Estimates for ideal, clean interfaces

## cubic CsBr (110) covered by cubic antiperovskite Ca₃PN (100)
estimated r2SCAN+rVV10 results
ideal work of separation (W_sep): 0.38 J/m²

## tetragonal Ta₄N₅ (100) covered by monoclinic Nb₂Se (001)
estimated r2SCAN+rVV10 results
ideal work of separation (W_sep): 1.7 J/m²